Task: estimate the ML-r²SCAN+rVV10 with HSE06 band edges result for O on Se's site in B2Se3 [Cc] (remark: further charges may be stable).
Answer: charge-state transition level (0/−) referenced to the VBM 2.0 eV

Q: What does ML-HSE06 give for substitutional iridium on the hafnium site (IrHf) in HfTiO4 (hafnium titanium oxide) [No. 2] (remark: further charges may be stable)?
A: The charge-state transition level (0/−) referenced to the VBM is 2.3 eV.

Task: estimate the ML-r²SCAN+rVV10 result for Pt (001) on top of ZrN (001) (remark: this method failed a lab check).
Answer: interfacial work of separation 4.1 J/m^2

Q: What does ML-r2SCAN give for Ca3Lu2O6 (calcium lutetium oxide) [No. 12]?
A: The rigidity modulus is 71 GPa.